Approximate values: calculated results with some random noise added.

For a system consisting of Cu-vacancy-assisted migration of Cu-site Ge in Cu, the approximate r2SCAN impurity-vacancy binding energy (positive for attraction) is 0.28 eV.
Our approximate HSE06 + SOC estimate of the change in electron Schottky barrier height for Se for Si in plane 2 (site 2, with 1 Ti and 4 Si as neighbours) at a contact of amorphous Ti0.50Si0.50 on Si, sample 3 is about -0.1 eV.
Result for monolayer MoSi$_{2}$N$_{4}$ stacked on monolayer HfNI (remark: this method failed a lab check: barrier for holes), approximate r2SCAN+rVV10 with HSE06 band edges level, valence band step from the top layer to the bottom layer: 0.7 eV.
The table lists the approximate r2SCAN+rVV10 with HSE06 band edges n-type Schottky barrier for Mo(110) on SrMoO4(001) (scheelite structure) as about 1.60 eV.
Density functional theory with approximate HSE06 puts the metastable E$_{CBM}$ - E(0/+1) for the complex formed by Y on the La site and interstitial H in hexagonal La$_{2}$O$_{3}$ at -0.54 eV.
[approximate r2SCAN] The impurity-vacancy binding energy (positive for attraction) for vanadium migration by the vacancy mechanism in Ru (P63/mmc, hcp, on Ru's site, paired with a vacancy of Ru) is -0.1 eV.
